Within ML-r2SCAN+rVV10, the (0001) surface of CaBe2Sb2 in P-3m1 (from the bulk band edges) is found to have a CBM depth below vacuum of 3.73 eV.